Properties predicted by machine learning (not simulated directly)

At the ML-r2SCAN+rVV10 and r2SCAN level, monoclinic Y4Ge3Te8 (space group Cm, #8) shows a strongest infrared line's intensity of 905 km/mol.

At the ML-DFT-r2SCAN level, orthorhombic FrOH·H2O (space group Amm2, #38) shows a strongest infrared line's intensity of 2604 km/mol.

According to ML-r2SCAN and HSE06, monoclinic Ca7NbSi2N9 (space group P2_1/m, #11) has a strongest infrared line's intensity of 2492 km/mol.

At the ML-r2SCAN+rVV10 and r2SCAN level, BiGeTe2I (space group C2/c) shows a strongest infrared line's intensity of 806 km/mol.

At the ML-DFT-r2SCAN level, triclinic C19H13NO (space group P-1, #2) shows a strongest infrared line's intensity of 1424 km/mol.

According to ML-r2SCAN+rVV10 and r2SCAN, K2Rb14Al3As21 (space group Fddd) has a strongest infrared line's intensity of 383 km/mol.

At the ML-r2SCAN+rVV10 and r2SCAN level, monoclinic KTc2S4F7 (space group P2/c, #13) shows a strongest infrared line's intensity of 563 km/mol.

According to ML-DFT-r2SCAN, cubic Li2MgGe (space group P-43m, #215) has a strongest infrared line's intensity of 1310 km/mol.

At the ML-DFT-r2SCAN level, trigonal Sr3Ca2Cu2P4 (space group P-3m1, #164) shows a strongest infrared line's intensity of 1909 km/mol.

According to ML-DFT-r2SCAN, AlN7 (space group Imma) has a strongest infrared line's intensity of 2330 km/mol.

At the ML-DFT-r2SCAN level, C7H9NO2 (space group P63/mmc) shows a strongest infrared line's intensity of 1490 km/mol.

According to ML-DFT-r2SCAN, hexagonal Y2O2S (space group P6_3/mmc, #194) has a strongest infrared line's intensity of 2021 km/mol.